Machine-learning estimates, not calculations

At the ML-estimated r2SCAN+rVV10 level, trigonal Sb2Te(0001) deposited on tetragonal CuMnAs(100) shows a work of separation W_sep of 1.11 J m-2.

At the ML-estimated r2SCAN+rVV10 level, tetragonal ZrS(001) deposited on orthorhombic InI(010) (remark: this method failed a lab check: work of separation) shows a work of separation W_sep of 0.4 J m-2.

At the ML-estimated r2SCAN+rVV10 level, cubic HfB12(111) deposited on hexagonal BN(0001) (remark: this method failed a lab check: work of separation) shows a work of separation W_sep of 0.38 J m-2.

According to ML-estimated r2SCAN+rVV10, tetragonal WSi2(101) deposited on tetragonal CuAl2(110) has a work of separation W_sep of 2.96 J m-2.

At the ML-estimated r2SCAN+rVV10 level, oP10-CrB4(100) deposited on hexagonal Sr(0001) shows a work of separation W_sep of 2.64 J m-2.

At the ML-estimated r2SCAN+rVV10 level, La(001) on ZnO(11−20) (wurtzite structure) (remark: this method failed a lab check: a work of adhesion's change between two substrates) shows a work of separation W_sep of 2.29 J m-2.

According to ML-estimated r2SCAN+rVV10, cubic NdSe(100) deposited on tetragonal PrOCl(001) (remark: this method failed a lab check: work of separation) has a work of separation W_sep of 0.79 J m-2.

At the ML-estimated r2SCAN+rVV10 level, A15 Nb3Au(110) deposited on cubic CuCl(110) (remark: this method failed a lab check: work of separation) shows a work of separation W_sep of 2.73 J m-2.

At the ML-estimated r2SCAN+rVV10 level, cubic Laves phase ScNi2(111) deposited on cubic RuAl(111) shows a work of separation W_sep of 4.46 J m-2.

According to ML-estimated r2SCAN+rVV10, D022 NbGa3(101) deposited on trigonal AgScSe2(10-12) (remark: this method failed a lab check: work of separation) has a work of separation W_sep of 1.45 J m-2.

According to ML-estimated r2SCAN+rVV10, Na(110) on Mo-ended Mo2B(001) (CuAl2 structure) (remark: this method has passed no lab check, and failed one on pairs that react) has a work of separation W_sep of 1.43 J m-2.

At the ML-estimated r2SCAN+rVV10 level, Pt(001) in contact with ZrC(001) (rock salt type) (remark: this method has passed no lab check, and failed one on pairs that react) shows a work of separation W_sep of 3.91 J m-2.